Estimated by a model fitted to DFT

ML-predicted r2SCAN+rVV10 gives the B2 ThTe(110)/cubic CoAl(110) interface an interfacial work of separation of 2.5 J/m2. ML-predicted r2SCAN+rVV10 predicts that F-43m GaAs(110) on P-43m Cu3TaS4(110) has an interfacial work of separation of 0.8 J/m2.